Predictions of a model fitted to DFT for known or invented materials (not calculations):

Compound; Space group; System; Functional; Ionization potential [eV]
AlBN2(111) surface; P2, No. 3; -; ML-r²SCAN+rVV10; 5.51
CaSiN2; Pca21; (010) surface; ML-r²SCAN; 3.31